Machine-learning estimates, not calculations

surrogate HSE06 run on 3C-SiC, nearest-neighbor pair of Cl substituting for Si and an Ag_Si substitution finished: binding energy of the +1 complex = 2.41 eV
estimated HSE06 run on wurtzite AlN, W in place of one Al atom next to an extra, interstitial H atom finished: association energy for W_Al(+3) + H_i(+1) → W_Al–H_i(+4) = -1.53 eV
ML-estimated HSE06 run on wurtzite GaN, Al_Ga-Cl_i pair finished: pair binding energy at total charge +1 = 0.26 eV
ML-estimated HSE06 run on baddeleyite-type HfO2, complex of the Cu interstitial and Fe substituting for Hf at nearest-neighbour separation finished: binding energy, neutral complex from neutral partners = 4.91 eV
ML-HSE06 run on θ-Al2O3, substitutional C on the O site with Hf occupying one Al site as its nearest neighbour finished: binding energy for E_F pinned at mid-gap = 0.54 eV
ML-HSE06 run on β-Ga2O3, single Na atom replacing Ga paired with an interstitial H atom at nearest-neighbour distance finished: binding energy of the -1 complex = 1.4 eV
ML-HSE06 run on diamond cubic Si (space group Fd-3m), Pd on the Si sublattice next to Pd substituting for Si finished: binding energy for Pd_Si(0) + Pd_Si(0) → Pd_Si–Pd_Si(0) = 1.27 eV
ML-HSE06 run on α-quartz SiO2, first-neighbour pair formed by one Zn atom in place of a host Si atom and Zn substituting for Si finished: binding energy of the pair in charge state -1 = 1.79 eV
ML-predicted HSE06 run on quartz-type GeO2, substitutional Ga on the O site and substitutional P on the O site on neighbouring sites finished: stabilization energy of the pair in Ga_O(+1) + P_O(0) → Ga_O–P_O(+1) = 2.42 eV